Estimated by a model fitted to DFT

Task: estimate the estimated r2SCAN+rVV10 result for a film of PtTe₂(0001) [P3̄m1] on ErAs(100) [Fm3̄m].
Answer: work of separation W_sep 0.59 J/m^2

Q: What does estimated r2SCAN+rVV10 give for Pnma LaGaO3(100) on Fd-3m Si(110)?
A: The work of separation W_sep is 2.03 J/m^2.

Q: What does estimated r2SCAN+rVV10 give for a film of TaC(100) [Fm3̄m] on ZnO(101̄0) [P6₃mc] (remark: this method failed a lab check: work of separation)?
A: The work of separation W_sep is 1.6 J/m^2.

Q: What does estimated r2SCAN+rVV10 give for a TiAl(101)/VC(110) stack (remark: this method has passed no lab check, and failed one on pairs that react)?
A: The work of separation W_sep is 4.76 J/m^2.

Q: What does estimated r2SCAN+rVV10 give for a film of GeTe(100) [Fm3̄m] on ZrCoBi(100) [F4̄3m]?
A: The work of separation W_sep is 1.96 J/m^2.

Task: estimate the estimated r2SCAN+rVV10 result for a film of YbHg(110) [Pm3̄m] on Cu₂O(110) [Pn3̄m] (remark: this method failed a lab check: work of separation).
Answer: work of separation W_sep 2.83 J/m^2

Q: What does estimated r2SCAN+rVV10 give for a film of HoHg(100) [Pm3̄m] on ZnGa₂Te₄(100) [I4̄] (remark: this method failed a lab check: work of separation)?
A: The work of separation W_sep is 2.03 J/m^2.

Task: estimate the estimated r2SCAN+rVV10 result for a film of NiSi₂(111) [Fm3̄m] on BeSe(111)A [F4̄3m] (remark: this method failed a lab check: work of separation).
Answer: work of separation W_sep 1.05 J/m^2

Task: estimate the estimated r2SCAN+rVV10 result for a Ce(001)/N-terminated tungsten carbide-type TaN(101̄2) stack (remark: this method has passed no lab check, and failed one on pairs that react).
Answer: work of separation W_sep 3.89 J/m^2

Q: What does estimated r2SCAN+rVV10 give for a film of FeNi₃(111) [Pm3̄m] on Ca₂ZnN₂(001) [I4/mmm] (remark: this method failed a lab check: work of separation)?
A: The work of separation W_sep is 1.09 J/m^2.

Q: What does estimated r2SCAN+rVV10 give for a film of PtCoO₂(0001) [R3̄m] on HfSiS(001) [P4/nmm]?
A: The work of separation W_sep is 3.21 J/m^2.

Task: estimate the estimated r2SCAN+rVV10 result for a film of Ni₂In₃(011̄1) [P3̄m1] on RuAl(100) [Pm3̄m].
Answer: work of separation W_sep 4.16 J/m^2

Q: What does estimated r2SCAN+rVV10 give for a film of TaP(001) [I4₁md] on RbAlF₄(001) [P4/mbm] (remark: this method failed a lab check: work of separation)?
A: The work of separation W_sep is 0.28 J/m^2.

Task: estimate the estimated r2SCAN+rVV10 result for Ce(111) on VSi-ended V3Si(001) (A15 structure) (remark: this method has passed no lab check, and failed one on pairs that react).
Answer: work of separation W_sep 3.2 J/m^2

Q: What does estimated r2SCAN+rVV10 give for a film of Sb(0001) [R3̄m] on CaMg₂As₂(0001) [P3̄m1] (remark: this method failed a lab check: work of separation)?
A: The work of separation W_sep is 0.61 J/m^2.

Q: What does estimated r2SCAN+rVV10 give for a film of Pd₂B(110) [Pnnm] on BiO₂(111) [C2/c] (remark: this method failed a lab check: work of separation)?
A: The work of separation W_sep is 1.86 J/m^2.